# Machine-learning estimates for real and hypothetical materials

formula; space group; functional; Abbe number
trigonal CaErIO6; P-31c; ML-r²SCAN shifted to the HSE06 gap; 46.6